Throughout this document, values are a machine-learned model's estimates of what the named functional would produce, not calculations or measurements. Some random noise has been added.

With the ML-HSE06 functional, the defect-pair binding energy (all species neutral, positive for attraction) for a complex of substitutional Hf on the Ga site and the Mn_i defect at nearest-neighbour separation in GaSb (F-43m) works out to about 0.99 eV.
In this work, the pairwise binding energy for substitutional Te on the O site adjacent to Y occupying one N site in orthorhombic Si2N2O (remark: all defects neutral) at the ML-HSE06 level is 1.1 eV.
Going by ML-HSE06, the pair binding energy for a single Zr vacancy directly beside Cl at a site normally held by O in zircon, ZrSiO4 (remark: all defects neutral) should be about 6.8 eV.
ML-HSE06 puts the pairing energy (isolated neutral defects minus neutral pair, positive if bound) for 4H-SiC with a single Y atom replacing Si sitting right next to a single Ni atom replacing Si at about 0.74 eV.
For the Sn_Al substitutional defect adjacent to the In_Al substitutional defect in AlN, we find the ML-HSE06 defect binding energy (pair and separate parts all uncharged, positive means bound) to be 0.9 eV.
System: the Al_Zn substitutional defect paired with one Sc atom in place of a host Zn atom at nearest-neighbour distance in zinc-blende ZnS (remark: all defects neutral); functional: ML-HSE06; defect-defect binding energy: about 0.9 eV.
For the pair stabilization energy (energy saved by combining two neutral defects into a neutral complex) for interstitial Pt as a nearest neighbour of Cl substituting for O in orthorhombic Si2N2O, the ML-HSE06 value is about 0.9 eV.
Property: complex binding energy (sum of the two neutral formation energies minus that of the neutral pair); system: the 1NN complex of a single F interstitial with the Zr interstitial in SiO2 (P3221); ML-HSE06 value: 7.11 eV.
The ML-HSE06 data give the pairing energy (isolated neutral defects minus neutral pair, positive if bound) for a pair of adjacent defects in WS2 (P63/mmc) comprising Sb on the S sublattice and the Re_W substitutional defect as 0.6 eV.
Checked the ML-HSE06 binding energy (energy released when two neutral defects form a neutral pair) for rutile TiO2 with one Fe atom in an interstitial position sitting right next to a single S interstitial and got 1.4 eV.
